Approximate values from a learned model.

When a neutral Se vacancy in ScTiSe (Pnma) (Se-rich) is calculated with ML-r2SCAN, the ΔE_f is 4.72 eV.
We ran ML-r2SCAN on Sr9Mg3Ge4Rh16 (#63) and found that its G is 37.3 GPa.
We ran ML-r2SCAN with hybrid band edges on a-Sn0.9Ti0.1O1.1 on GaN (remark: a learned potential made the glass; this method failed a lab check) and found that its conduction band offset (Sn0.9Ti0.1O1.1 relative to GaN) is -0.09 eV.
When Ti12H14Cl4N2O2U (P-1) is calculated with ML-HSE06, the predicted band-gap energy is 0.07 eV.
When Ba on Ir's site in Ba4CuIr2O9 (P1) (in the growth that favours it most) is calculated with ML-r2SCAN with HSE06 band edges (remark: further charges may be stable), the midgap formation energy is 3.97 eV.
We ran ML-r2SCAN+rVV10 on a single Be ↔ K site swap in KBeScS3 (#63) (charge: 0) and found that its swap energy ΔE_swap for two nearby atoms is 3.70 eV.
We ran ML-r2SCAN on the SmMoSi(102) surface (#129) and found that its work function Φ is 3.66 eV.
When NbSe2/1L-TiS3 is calculated with ML-r2SCAN+rVV10 with HSE06 band edges (remark: this method failed a lab check), the electron Schottky barrier is 0.85 eV.